Approximate values from a learned model for known or invented materials

Formula & Space group & System & Functional & Remark & Result \\
\hline
ZnGa$_2$O$_4$ (001) (spinel type)–Al$_3$Sc (111) interface & - & - & ML-r2SCAN+rVV10 & this method failed a lab check & work of separation 1.55 J/m² \\
Pd(001) on BaWO4(001) (scheelite structure) & - & - & ML-r2SCAN+rVV10 & this method failed a lab check & work of separation 0.80 J/m² \\
YIr$_6$Ge$_6$ & P6/mmm & - & ML-PBEsol & - & phonon-limited resistivity at 300 K 35.8 μΩ cm \\
Sr2ZnBiP & P21/m & Li on Sr's site & ML-HSE06 & further charges may be stable & transition level above valence band (0/-1) 0.00 eV \\
Mg$_2$Fe$_2$CuAsCl$_6$ & R$\bar{3}$c & - & ML-HSE06 & - & electronic permittivity 3.89 \\
Mo$_2$VCo$_3$(10$\bar{1}$0) surface & P6$_3$/mmc & - & ML-RPBE & - & adsorption energy of CH3 by RPBE 0.13 eV \\
Tb$_4$Si$_5$Ge$_5$Os$_6$ & Im$\bar{3}$m & - & ML-r2SCAN & 4f levels left out & estimated band gap 0.00 eV \\
Ta(110) on BaO-ended BaZrO3(001) (cubic perovskite structure) & - & - & ML-r2SCAN+rVV10 with HSE06 band edges & - & electron barrier 0.45 eV \\
BaCaGaClO$_3$ & P1 & - & ML-HSE06 & - & estimated band gap 5.34 eV \\
Cd$_{13}$C$_5$N$_2$(010) surface & Imma & - & ML-r2SCAN & - & surface energy 0.46 J/m2 \\
Ta3Zn & Cmcm & (110) surface & ML-r2SCAN & - & surface energy 2.37 J/m2 \\
C5H4CoNO3P & P2_1/c, #14 & - & ML-r2SCAN+rVV10 & - & hole mass 15.3 m_e \\
BeAu/AlN (10$\bar{1}$0) contact & - & - & ML-r2SCAN & - & interface energy 1.43 J/m² \\
MnZrO$_3$(011) surface & Ibca & from the bulk band edges & ML-HSE06 & - & ionization energy 5.51 eV \\
two-layer YI$_3$ & - & - & ML-r2SCAN+rVV10 & this method failed a lab check & work of separation 0.171 J/m² \\
BAgZrO$_4$ & P4/nmm & - & ML-r2SCAN & without LO-TO splitting & top optical phonon 1062 cm-1 \\
NaCuAl$_2$Te$_4$ & Pc & copper vacancy defect & ML-r2SCAN+rVV10 with HSE06 band edges & further charges may be stable & transition level above valence band (0/-1) 0.18 eV \\
YAg/ZnO (0001) contact & - & - & ML-r2SCAN with HSE06 band edges & this method failed a lab check & electron barrier -0.33 eV \\
Al3GeSbAs2 & Pmn21 & (011) surface & ML-r2SCAN+rVV10 & - & surface energy 0.91 J/m2 \\
Y$_2$MgAl & Fm$\bar{3}$m & - & ML-r2SCAN & - & bulk modulus 56 GPa \\
Pr$_3$ZrSb$_2$F$_7$ & R3m & - & ML-r2SCAN & without LO-TO splitting & top optical phonon 400 cm-1 \\
In$_{0.5625}$Ga$_{0.4375}$As–In$_{0.9375}$Ga$_{0.0625}$As$_{0.8125}$P$_{0.1875}$ heterointerface, strained to In$_{0.25}$Ga$_{0.75}$As (110) & - & - & ML-HSE06+SOC & this method failed a lab check & electron barrier from the first layer into the second -0.06 eV \\
Ba$_2$ZnP$_2$O$_8$ & P2$_1$/c & - & ML-r2SCAN & - & electronic permittivity 2.74 \\
P6/mmm YB2(10-10) on R-3c Cr2O3(0001) & - & - & ML-r2SCAN+rVV10 & this method failed a lab check & work of separation 3.19 J/m² \\